Neural-network predictions for known or invented materials (not simulated directly)

When the (100) surface of In4Ra2Te2S (space group C2/c) is calculated with ML-r2SCAN, the ionization potential is 4.0 eV.
We ran ML-r²SCAN+rVV10 on the (100) facet of Ra₂Nb₂O₇ (space group Cmc2₁, #36) and found that its ionization potential is 5.0 eV.
We ran ML-r2SCAN on the (111̄) facet of YAsO₃ (space group P2₁/c, #14) and found that its ionization potential is 6.0 eV.
When the (102) facet of RbCuTiS₃ (space group P2₁/m, #11) is calculated with ML-r2SCAN, the ionization potential is 3.6 eV.
When the (100) facet of Ca₂MgSb₂ (space group Pnma, #62) is calculated with ML-r²SCAN+rVV10, the ionization potential is 3.5 eV.
When the (001) surface of P3S4N2 (space group P42/n) is calculated with ML-r2SCAN, the ionization potential is 6.4 eV.
We ran ML-r2SCAN on the (101̄0) facet of LiMgSb (space group P6₃mc, #186) and found that its ionization potential is 3.7 eV.
When the (010) surface of MgGeAsP (space group Cc) is calculated with ML-r2SCAN, the ionization potential is 5.5 eV.
When the (110) facet of Al₁₅PC₇S₇O₄ (space group I4̄2d, #122) is calculated with ML-r²SCAN+rVV10, the ionization potential is 5.4 eV.
We ran ML-r2SCAN on the (001) facet of CaAl₂Se₄ (space group P4/nbm, #125) and found that its ionization potential is 5.1 eV.
When the (100) surface of BaLi2GeTe4 (space group I222) is calculated with ML-r²SCAN+rVV10, the ionization potential is 5.5 eV.
We ran ML-r²SCAN+rVV10 on the (0001) surface of Cs4Ti5O12 (space group P63/mmc) and found that its ionization potential is 4.0 eV.
When the (103̄) facet of CsBaAgAs₃S₇ (space group P1̄, #2) is calculated with ML-r²SCAN+rVV10, the ionization potential is 4.9 eV.
When the (101̄) facet of Ba₃In₂Te₆ (space group C2/c, #15) is calculated with ML-r²SCAN+rVV10, the ionization potential is 4.8 eV.
We ran ML-r2SCAN on the (101) surface of InCuS2 (space group Pnma) and found that its ionization potential is 5.1 eV.
When the (101̄1) facet of C₁₅H₂₄CrN₃ (space group R3, #146) is calculated with ML-r²SCAN+rVV10, the ionization potential is 4.5 eV.
We ran ML-r2SCAN on the (101̄) facet of Na₂MnAlSn₄ (space group P2₁, #4) and found that its ionization potential is 3.7 eV.
We ran ML-r2SCAN on the (0001) facet of KLi₂AcBi₂ (space group P3̄m1, #164) and found that its ionization potential is 1.9 eV.
When the (101̄) facet of Ca₂ScPO₆ (space group P2₁/c, #14) is calculated with ML-r2SCAN, the ionization potential is 6.1 eV.
We ran ML-r2SCAN on the (010) facet of Na₂PdO₃ (space group Cm, #8) and found that its ionization potential is 4.2 eV.
We ran ML-r²SCAN+D4 on the (101̄4) facet of Th₅N₄H₈ (space group R3̄m, #166) and found that its ionization potential is 4.0 eV.
We ran ML-r2SCAN on the (110) facet of CsBeAsO₄ (space group Pna2₁, #33) and found that its ionization potential is 5.6 eV.
We ran ML-r²SCAN+rVV10 on the (332) facet of In₄Al₅Sb₉ (space group I4̄m2, #119) and found that its ionization potential is 5.0 eV.
We ran ML-r2SCAN on the (001) facet of P₅(NH₂)N₈ (space group C2/m, #12) and found that its ionization potential is 6.4 eV.